Machine-learning estimates, not calculations

TaRu(101) (P4/mmm)/Mo2N(001) (I4_1/amd) by ML-r2SCAN+rVV10 → ideal work of separation 4.52 J m⁻²
Ti3AlC2(0001) (P6_3/mmc)/Zr5Al3C(10-10) (P6_3/mcm) by ML-r2SCAN+rVV10 → ideal work of separation 3.6 J m⁻²
P63/mmc Er(0001) on R-3m Pt2Te3(0001) by ML-r2SCAN+rVV10 → ideal work of separation 2.26 J m⁻²
Au(111) on Nb2C(01−11) (anti-CdI2 structure) by ML-r2SCAN+rVV10 (remark: this method has passed no lab check, and failed one on pairs that react) → ideal work of separation 3 J m⁻²
Cu(001)/B-terminated ScB2(11−21) by ML-r2SCAN+rVV10 (remark: this method has passed no lab check, and failed one on pairs that react) → ideal work of separation 3.44 J m⁻²
BaI2(101) (Pnma)/ScTaO4(010) (P2/c) by ML-r2SCAN+rVV10 → ideal work of separation 0.63 J m⁻²
P63/mmc LaSeF(10-12) on Fm-3m PbS(111) by ML-r2SCAN+rVV10 → ideal work of separation 0.77 J m⁻²
MnIr(110) (P4/mmm)/AuSn(0001) (P6_3/mmc) by ML-r2SCAN+rVV10 → ideal work of separation 2.99 J m⁻²
Au(100) (Fm-3m)/TaNi3(010) (Pmmn) by ML-r2SCAN+rVV10 → ideal work of separation 3.6 J m⁻²
P63/mmc Cr2AlC(0001) on P63/mmc Ta2AlC(0001) by ML-r2SCAN+rVV10 → ideal work of separation 6.06 J m⁻²
P63/mmc Ta4AlC3(0001) on I41/a SrWO4(001) by ML-r2SCAN+rVV10 (remark: this method failed a lab check: work of separation) → ideal work of separation 1.49 J m⁻²
BaNiF6(11-20) (R-3m)/RuSb2(010) (Pnnm) by ML-r2SCAN+rVV10 → ideal work of separation 1.29 J m⁻²